Surrogate-model predictions

| formula | system | functional | binding energy (positive if they attract) (between neutral defects) [eV] |
|---|---|---|---|
| β-Ga<sub>2</sub>O<sub>3</sub> | niobium–arsenic complex (Nb<sub>Ga</sub>–As<sub>O</sub>) | ML-HSE06 | 1.66 |